Compound & Space group & Case & Theory & Remark & Result \\
\hline
Ba0.5Pb0.5SnO3/Sr0.5Pb0.5TiO3 heterojunction, pseudomorphic on PbSnO3(001) & - & - & an ML model of a dielectric-dependent hybrid with spin–orbit coupling & this method failed a lab check & band offset VBM(Ba0.5Pb0.5SnO3) − VBM(Sr0.5Pb0.5TiO3) -0.8 eV \\
KLaZnTe3 & Cmcm, #63 & at 300 kelvin & ML-r2SCAN+rVV10 & - & lattice thermal conductivity κ_l in the absence of isotopic disorder 0.8 W m⁻¹ K⁻¹ \\
trigonal MgCl2(0001)/tetragonal AlInP2(001) [zincblende (100)] interface & - & - & ML-r2SCAN+rVV10 & this method failed a lab check & work per unit area to separate the interface into two free surfaces 0.2 J m⁻² \\
Ag4NiTi4O6 & F-43m, #216 & - & ML-r²SCAN & - & rigidity modulus 46 GPa \\
TaH8C14N2F9 & Cmmm & - & ML-HSE & - & high-frequency dielectric constant 2.7 \\
PtSnO3(01-12) surface & R-3, #148 & from the bulk band edges & ML-HSE & - & E_vac − E_VBM 5.7 eV \\
LiAu2Ir3(0001) surface & P-3m1, #164 & - & ML-r²SCAN & - & surface formation energy 0.9 J m⁻² \\
Sn2Te2S & P21/m, #11 & - & ML-r²SCAN & - & bulk modulus K 21 GPa \\
CdZr3S6(31-42) surface & R-3, #148 & - & ML-r²SCAN & - & E_ads(H) from r2SCAN 0.1 eV \\
amorphous Si59Al35B6 oxynitride with 33% N & - & - & ML-r²SCAN & a learned potential made the glass & static relative permittivity ε_r 6.7 \\
amorphous Ta0.8Ge0.2O2.4 on GaN & - & - & ML-r2SCAN with hybrid band edges & a learned potential made the glass; this method failed a lab check & conduction band offset (CBO, Ta0.8Ge0.2O2.4 relative to GaN) 1.4 eV \\
Yb3Ge5 on 4H-SiC(000-1) & - & - & ML-r2SCAN with HSE06 band edges & this method failed a lab check & electron Schottky barrier 2.5 eV \\
Cs2CdNiF6 & Fm-3m, #225 & - & ML-r2SCAN+U & - & bulk modulus K 71 GPa \\
UVTe3I3 & C2/m, #12 & - & ML-HSE & - & estimated energy band gap 1.0 eV \\
Os contact to AlGaN2(0001) & - & - & ML-r2SCAN with HSE06 band edges & this method failed a lab check & electron Schottky barrier 2.7 eV \\
bilayer Hg3SbSe4I & - & - & ML-r2SCAN+rVV10 & this method failed a lab check & energy per unit area required to separate the layers 0.34 J m⁻² \\
AgCuP2O6 & I-42m & - & ML-r²SCAN & - & estimated energy band gap 1.3 eV \\
NiAuSi & R-3m, #166 & - & ML-r²SCAN & - & rigidity modulus 34 GPa \\
amorphous Al2O3–crystalline Mo3WN4 interface & - & - & ML-r²SCAN & a learned potential made the glass & unrelaxed W_sep 1.7 J m⁻² \\
HfO2-Ta2O5-TiO2 glass (23.1 mol% TiO2 and 15.6 mol% Ta2O5, balance HfO2) & - & - & ML-r2SCAN+rVV10 & a learned potential made the glass & formation energy per atom -3.4 eV/atom \\
Sr2ZnAl6O12 & P-1, #2 & - & ML-r²SCAN & - & rigidity modulus 49 GPa \\
La2IrPt3Sb4 & P-4m2 & (112) surface & ML-r²SCAN & - & surface formation energy 0.7 J m⁻² \\
Sr4Hf3GeO12 & P-1, #2 & - & ML-r²SCAN & - & static dielectric constant κ 27 \\
KNb3O8 & P21/c, #14 & at 300 kelvin & ML-r²SCAN & - & lattice thermal conductivity κ_l in the absence of isotopic disorder 2.0 W m⁻¹ K⁻¹ \\
Sr7Ge2Te3 & C2/m & - & ML-HSE & - & estimated energy band gap 0.6 eV \\
cuprite Cu2O(110) covered by orthorhombic Te2SO7(010) & - & - & ML-r2SCAN+rVV10 with HSE06 band edges & - & band offset VBM(Te2SO7) − VBM(Cu2O) -3.7 eV \\
Rb2VAs2(001) surface & Ibam, #72 & from the bulk band edges & ML-r2SCAN+rVV10 & - & E_vac − E_VBM 1.7 eV \\
Hg16Sr15AuO16Se16 & P1, #1 & - & ML-r²SCAN & - & bulk modulus K 49 GPa \\
NaCl-type ThP(100) on a cubic CaF2(110) substrate & - & - & ML-r2SCAN+rVV10 with HSE06 band edges & this method failed a lab check & electron Schottky barrier 1.7 eV \\
FrBeF3(001) surface & Pnma, #62 & - & ML-r2SCAN+rVV10 & - & surface formation energy 0.3 J m⁻² \\
CaPdAs & Pnma & As migration by the vacancy mechanism, path: the easiest & ML-r2SCAN on a learned potential's paths & - & activation barrier for hopping 1.3 eV \\
BiInSe3 & P21/m, #11 & - & ML-r2SCAN+rVV10 & without LO-TO splitting & highest-frequency Γ mode without LO–TO splitting 213 cm^-1 \\